A fitted model's guesses for materials that may not exist:

Task: estimate the ML-r²SCAN+rVV10 result for the (1 2 1) surface plane of Ba2SnS4 (Pnma).
Answer: tensile surface stress averaged over directions 0.24 N/m

Task: estimate the ML-r²SCAN+U result for NaCrBMo3O8 (P21/c).
Answer: hole mass (along c) 6.5 m_e

Q: What does ML-r2SCAN give for SrTe2O5 (P21/c)?
A: The ionic permittivity is 7.9.

Q: What does ML-r2SCAN give for Hf3Co2RhAg3 (P-62m)?
A: The states at Fermi level is 0.524 per eV per atom.

Q: What does ML-r²SCAN+rVV10 with HSE06 band edges give for hydrogen at an interstitial site in CdS (cadmium sulphide) (P63mc) (in the growth regime where the defect forms most readily) (remark: further charges may be stable)?
A: The formation energy with Fermi level at valence band top (charge -1) is 4.26 eV.

Q: What does ML-r2SCAN give for Y2ScTi3Te6 (C2/m)?
A: The reflectance (dip in reflectance) is 25.7 %.

Task: estimate the ML-r2SCAN result for Cu2LaRh (Pnma).
Answer: magnetisation 0.024 T

Q: What does ML-r2SCAN give for ordered Sr0.25Ca0.75Se (Cmmm) (calculated at 300 K)?
A: The four phonon percent of heat carrying phonons scattering is 10.5.